Estimated by a model fitted to DFT

At the estimated HSE06 level, the C_As–Naᵢ pair in zinc-blende gallium(III) arsenide [#216] shows a complex binding energy (C_As⁻ + Naᵢ⁺ → (C_As–Naᵢ)⁰, energy cost of separating the pair) of 0.25 eV. At the ML-predicted HSE06 level, C on O's site next to K on Si's site in Si2N2O [Cmc21] (remark: shallow levels aren't counted) shows a transition level ε(+/0) measured from the VBM of 1.44 eV. At the ML-HSE06 level, interstitial Be next to interstitial H in tetragonal SrTiO3 [I4/mcm] shows a complex binding energy (Beᵢ²⁺ + Hᵢ⁺ → (Beᵢ–Hᵢ)³⁺, energy cost of separating the pair) of -0.03 eV. At the estimated HSE06 level, La on B's site next to interstitial B in cubic BAs [F-43m] shows a complex binding energy (Fermi level in the middle of the gap, energy cost of separating the pair) of 0.64 eV. According to ML-estimated HSE06, the Ge_Si–Ta_Zr pair in zirconium orthosilicate (ZrSiO₄) [#141] has a complex binding energy (Ge_Si⁰ + Ta_Zr⁺ → (Ge_Si–Ta_Zr)⁺, energy cost of separating the pair) of 0.1 eV. At the surrogate r²SCAN level, B migration by the vacancy mechanism in Ir [Fm-3m] (fcc, on Ir's site, paired with a vacancy of Ir) shows a migration barrier of 1.73 eV. At the surrogate HSE06 level, the Hf_Y–Mg_Y pair in cubic yttrium(III) oxide [#206] (remark: shallow levels aren't counted) shows a transition level ε(0/-) measured from the VBM of 5.4 eV. According to ML-estimated HSE06, the Ge_Si–Crᵢ pair in quartz (silicon dioxide) [#154] has a complex binding energy (neutral pair from neutral constituents, energy cost of separating the pair) of 0.92 eV. According to ML-predicted HSE06, Cu on Hf's site next to interstitial H in monoclinic HfO2 [P21/c] has a complex binding energy (Cu_Hf³⁻ + Hᵢ⁻ → (Cu_Hf–Hᵢ)⁴⁻, energy cost of separating the pair) of -0.16 eV. At the ML-predicted HSE06 level, the W_Si–Va_Si pair in 3C-carborundum [#216] shows a complex binding energy (W_Si⁰ + Va_Si⁻ → (W_Si–Va_Si)⁻, energy cost of separating the pair) of 1.61 eV. At the ML-HSE06 level, diffusion of Ga-site Lu via Ga vacancies in gallium(III) phosphide (GaP) [#216] (zinc-blende, q = -3) shows a migration barrier of 2.33 eV. At the ML-estimated r²SCAN level, Hf migration by the vacancy mechanism in NiSi2 [Fm-3m] (fluorite-type, on Ni's site, paired with a vacancy of Ni) shows a migration barrier of 3.05 eV. According to ML-HSE06, the Cᵢ–Clᵢ pair in diamond cubic elemental silicon has a complex binding energy (neutral pair from neutral constituents, energy cost of separating the pair) of 2.21 eV. At the estimated HSE06 level, Bi on Ge's site next to Te on Ge's site in diamond-cubic Ge [Fd-3m] (remark: shallow levels aren't counted) shows a transition level ε(3+/+) measured from the VBM of 0.24 eV. According to ML-estimated r²SCAN, migration of the Sc interstitial in aluminium oxide (Al₂O₃) [#12] (θ-phase, q = +1) has a migration barrier of 1.06 eV. At the ML-predicted r²SCAN level, migration of the P interstitial in aluminium arsenide (AlAs) [#216] (zinc-blende, q = +1) shows a migration barrier of 0.86 eV. According to surrogate HSE06, the Li_Be–Coᵢ pair in wurtzite beryllia has a complex binding energy (Li_Be⁻ + Coᵢ⁻ → (Li_Be–Coᵢ)²⁻, energy cost of separating the pair) of -0.13 eV. At the ML-HSE06 level, the B_La–Crᵢ pair in hexagonal lanthanum(III) oxide shows a complex binding energy (B_La⁰ + Crᵢ⁴⁺ → (B_La–Crᵢ)⁴⁺, energy cost of separating the pair) of 1.87 eV. At the estimated HSE06 level, In on Zn's site next to Sb on Zn's site in wurtzite ZnO [P63mc] (remark: shallow levels aren't counted) shows a transition level ε(3+/2+) measured from the VBM of 1.21 eV. At the ML-estimated HSE06 level, the Zn_Mg–Kᵢ pair in periclase (magnesia) shows a complex binding energy (Fermi level at the conduction band minimum, energy cost of separating the pair) of 0.96 eV. At the estimated HSE06 level, the Nb_In–Si_In pair in cubic indium sesquioxide shows a complex binding energy (Nb_In²⁺ + Si_In⁺ → (Nb_In–Si_In)³⁺, energy cost of separating the pair) of -0.08 eV. According to surrogate HSE06, the N_O–Mnᵢ pair in indium gallium zinc oxide (InGaZnO₄) [#10] (ordered alloy phase) (remark: shallow levels aren't counted) has a transition level ε(2+/+) measured from the VBM of 1.69 eV. According to surrogate HSE06, the Ge_Ga–Feᵢ pair in beta-gallia [#12] has a complex binding energy (Ge_Ga⁺ + Feᵢ²⁺ → (Ge_Ga–Feᵢ)³⁺, energy cost of separating the pair) of -0.81 eV. At the ML-predicted HSE06 level, the Ca_Zr–Liᵢ pair in monoclinic zirconium oxide [#14] shows a complex binding energy (Ca_Zr²⁻ + Liᵢ⁺ → (Ca_Zr–Liᵢ)⁻, energy cost of separating the pair) of 0.68 eV.